* hafnium nitride (100) contact to lead iodide monolayer: ML-r2SCAN+rVV10 W$_{ad}$ (unrelaxed) 1.7 J/m2
* amorphous Ge56Ga13S31: ML-DFT (r2SCAN) (remark: a learned potential made the glass) static dielectric constant 19
* Al5 F1 (No. 10): ML-DFT (r2SCAN) B$_{0}$ 85 GPa
* Ti$_{3}$Pt$_{5}$/gallium nitride (000-1) Schottky junction: ML-r2SCAN with HSE06 band edges (remark: this method failed a lab check) electron barrier height 1.1 eV
* Ga1 Hf3 N1 (No. 63): ML-DFT (r2SCAN) intrinsic resistivity at 300 K 30 μΩ·cm
* KRb2Au3S6 (P4/mbm), (100) surface: ML-r2SCAN+rVV10 ionization potential 5.4 eV
* BaRh4Cr (Fdd2): ML-DFT (r2SCAN) predicted band gap 0.0 eV
* Dy2C2Se (C2/c): ML-DFT (r2SCAN) elastic shear modulus 46 GPa
* Cd1 Se1 (No. 11): ML-r2SCAN+rVV10 electron effective mass 0.13 m₀
* F1 Lu1 O1 (No. 129), (001) slab, from the bulk band edges: ML-DFT (r2SCAN) ionization potential 7.8 eV
* Ba3 Te5 V1 (No. 193), neutral point defect v$_{\mathrm{Ba}}$, barium chemical potential at its upper limit: ML-r2SCAN+rVV10 ΔE$_{f}$ 4.8 eV
* 1T-TaSe$_{2}$ contact to lead iodide monolayer: ML-r2SCAN+rVV10 W$_{ad}$ (unrelaxed) 0.2 J/m2